Values estimated by a neural network (not simulated directly).

Calculations on AlInSr₃Se₆ (R3, #146) with ML-r²SCAN+rVV10 yield a mh* of 1.83 m_e.